Surrogate-model predictions for possibly hypothetical materials (not simulated directly)

When amorphous Al49Hf26Mg16Y9 oxide is calculated with ML-r2SCAN+rVV10 (remark: a learned potential made the glass), the density ρ is 5.4 g/cm3.
When amorphous Al76Si21B3 oxynitride with 33% N is calculated with ML-r2SCAN+rVV10 (remark: a learned potential made the glass), the density ρ is 3.0 g/cm3.
When amorphous Nb53In21Mg15Ga11 oxide is calculated with ML-r2SCAN+rVV10 (remark: a learned potential made the glass), the density ρ is 5.0 g/cm3.
We ran ML-r2SCAN+rVV10 on melt-quenched amorphous CaTiAlO$_x$ (Ca:Ti:Al = 79:15:6) (remark: a learned potential made the glass) and found that its density ρ is 3.1 g/cm3.
We ran ML-r2SCAN+rVV10 on melt-quenched amorphous Al$_{0.7}$Zr$_{0.22}$Hf$_{0.08}$O$_x$ (remark: a learned potential made the glass) and found that its density ρ is 4.4 g/cm3.
When melt-quenched amorphous Al$_{0.68}$Si$_{0.23}$Zr$_{0.09}$O$_x$ is calculated with ML-r2SCAN+rVV10 (remark: a learned potential made the glass), the density ρ is 3.2 g/cm3.
When amorphous Y64Ge25B7Hf4 is calculated with ML-DFT-r2SCAN (remark: a learned potential made the glass), the density ρ is 5.1 g/cm3.
We ran ML-r2SCAN+rVV10 on amorphous Ge19Nb6Te49S26 (remark: a learned potential made the glass) and found that its density ρ is 4.6 g/cm3.
We ran ML-DFT-r2SCAN on amorphous Fe75Cu12Ni13 (remark: a learned potential made the glass) and found that its density ρ is 7.9 g/cm3.
When amorphous Ta59P27La14 oxide is calculated with ML-r2SCAN+rVV10 (remark: a learned potential made the glass), the density ρ is 6.0 g/cm3.
We ran ML-r2SCAN+rVV10 on melt-quenched amorphous Si$_{0.69}$Li$_{0.2}$B$_{0.11}$O$_x$ (remark: a learned potential made the glass) and found that its density ρ is 2.2 g/cm3.
When amorphous Zn71Ga17In12 oxide is calculated with ML-r2SCAN+rVV10 (remark: a learned potential made the glass), the density ρ is 5.7 g/cm3.
When amorphous Ti86La14 oxynitride with 43% N is calculated with ML-r2SCAN+rVV10 (remark: a learned potential made the glass), the density ρ is 4.6 g/cm3.
When amorphous Sb56Ca44 oxynitride with 13% N is calculated with ML-r2SCAN+rVV10 (remark: a learned potential made the glass), the density ρ is 4.7 g/cm3.
We ran ML-r2SCAN+rVV10 on melt-quenched amorphous SiScO$_x$ (Si:Sc = 84:16) (remark: a learned potential made the glass) and found that its density ρ is 2.4 g/cm3.
When melt-quenched amorphous Nb–Te–Se–S (29 at.% Nb, 12 at.% Te, 25 at.% Se and 34 at.% S) is calculated with ML-r2SCAN+rVV10 (remark: a learned potential made the glass), the density ρ is 4.7 g/cm3.
We ran ML-r2SCAN+rVV10 on melt-quenched amorphous NaNbSiO$_x$ (Na:Nb:Si = 80:18:2) (remark: a learned potential made the glass) and found that its density ρ is 3.3 g/cm3.
When amorphous La47As23P30 is calculated with ML-r2SCAN+rVV10 (remark: a learned potential made the glass), the density ρ is 5.7 g/cm3.
We ran ML-r2SCAN+rVV10 on melt-quenched amorphous La$_{0.63}$Te$_{0.3}$Al$_{0.07}$O$_x$ (remark: a learned potential made the glass) and found that its density ρ is 5.8 g/cm3.
We ran ML-r2SCAN+rVV10 on melt-quenched amorphous Ge–Sb–S (22 at.% Ge, 18 at.% Sb and 60 at.% S) (remark: a learned potential made the glass) and found that its density ρ is 3.5 g/cm3.
We ran ML-r2SCAN+rVV10 on amorphous Mg52Ti28Ge20 oxide (remark: a learned potential made the glass) and found that its density ρ is 3.7 g/cm3.
When melt-quenched amorphous Hf-Al-O-N (cation ratio Hf:Al = 85:15, N/(N+O) = 0.19) is calculated with ML-r2SCAN+rVV10 (remark: a learned potential made the glass), the density ρ is 9.0 g/cm3.
We ran ML-r2SCAN+rVV10 on melt-quenched amorphous Ge–Te–Se (17 at.% Ge, 4 at.% Te and 79 at.% Se) (remark: a learned potential made the glass) and found that its density ρ is 4.3 g/cm3.
We ran ML-r2SCAN+rVV10 on amorphous Nb36Al27Zr19Ti18 oxide (remark: a learned potential made the glass) and found that its density ρ is 4.4 g/cm3.